Approximate values from a learned model for possibly hypothetical materials (not first-principles results):

With an ML model of a dielectric-dependent hybrid with spin–orbit coupling, we obtain for the interface of β-In2O3 with β-Al1.5In0.5O3, coherently strained to (010)-oriented β-Ga2O3 (remark: this method failed a lab check) a conduction band offset ΔEc (positive if lower in β-In2O3) of 2.27 eV.
Calculations on the interface of LaAlO3 with NaSbO3, coherently strained to (001)-oriented CaTiO3 with an ML model of a dielectric-dependent hybrid with spin–orbit coupling (remark: this method failed a lab check) yield a valence band offset ΔEv (positive if lower in NaSbO3) of 0.92 eV.
With ML-r2SCAN+rVV10, we obtain for bilayer V2AgS4 (remark: this method failed a lab check) a work of adhesion (Wad) of 0.438 J m⁻².
With an ML model of the study of adsorption in HSE06+D4 (starting from r2SCAN's structures), we obtain for a (10-14)-oriented N2ScZr surface (space group R-3m) an E_ads(H) from HSE06+D4 of 0.05 eV.
With ML-r2SCAN, we obtain for I2Te2Th (space group C2/m) a bulk elastic modulus of 11.0 GPa.
With ML-r2SCAN, we obtain for B15Ta16 (space group Cmm2) a predicted bandgap of 0.00 eV.
With ML-r2SCAN+rVV10, we obtain for ML InSe/Zn (0001) a Wad (unrelaxed) of 0.35 J m⁻².
Calculations on Eu8La5N8Pd35 (space group Amm2) with ML-r2SCAN yield a rigidity modulus of 42.2 GPa.
Calculations on H2N2Pd5Pt5 (space group Pca2_1) with ML-r2SCAN yield a formation enthalpy of 0.04 eV/atom.
With ML-HSE06 with spin–orbit coupling, we obtain for the interface of Ge0.875Sn0.125 with Si0.15625Ge0.71875Sn0.125, coherently strained to (110)-oriented InAs (remark: this method failed a lab check) a valence band offset ΔEv (positive if lower in Si0.15625Ge0.71875Sn0.125) of 0.05 eV.
Calculations on amorphous Al0.55Si0.45O0.92N0.54 with ML-r2SCAN+rVV10 (remark: a learned potential made the glass) yield a ρ of 2.95 g/cm^3.
With ML-r2SCAN, we obtain for V3Cr5Fe70Mo2 (space group R-3m) a bulk elastic modulus of 165 GPa.
Calculations on Cd20Li3SbSc2SiTe29 (space group R3) with ML-r2SCAN+rVV10 yield a predicted bandgap of 0.61 eV.
Calculations on the InGaP2 (001)–PtZn interface with ML-r2SCAN with HSE06 band edges (remark: this method failed a lab check) yield a φBn of 0.84 eV.
Calculations on Ge2In6Mg6Se23 (space group Pc) with ML-r2SCAN+rVV10 yield an effective hole mass of 3.3 m_e.
With ML-r2SCAN+rVV10 with HSE06 band edges, we obtain for C incorporated on the P sublattice in In2P4Sr3 (space group Pnnm) (growth conditions most conducive to defect formation) (remark: further charges may be stable) a formation energy with the Fermi level at midgap of 3.03 eV.
With ML-r2SCAN, we obtain for a neutral O-site vacancy in O8Se8TiZr7 (space group R3) (O-rich conditions) an E_form of 5.55 eV.
Calculations on Ba4CuMo2O12Ti (space group Cmc2_1) with ML-r2SCAN+U yield a bulk elastic modulus of 129 GPa.
Calculations on Bi5CuS8 (space group C2) with ML-HSE06 yield a predicted bandgap of 0.95 eV.
With ML-HSE06, we obtain for Gd4Lu7O24RhSc4 (space group P-1) a predicted bandgap of 4.32 eV.
Calculations on the (11-20) surface of MgAlPSe (space group R3m) with ML-r2SCAN+rVV10 yield an E_vac − E_VBM of 5.97 eV.
With an ML model of a dielectric-dependent hybrid with spin–orbit coupling, we obtain for PbZr0.25Ti0.75O3/SrHf0.25Ge0.75O3 on SrTiO3(001) (remark: this method failed a lab check) a conduction band offset ΔEc (positive if lower in PbZr0.25Ti0.75O3) of 1.03 eV.
With ML-HSE06, we obtain for a (001)-oriented HfO4Pb surface (space group P2_12_12) (from the bulk band edges) an E_vac − E_VBM of 8.25 eV.
With ML-r2SCAN, we obtain for the Hg impurity in Ag at T = 700 K a free energy of grain boundary segregation of -0.13 eV.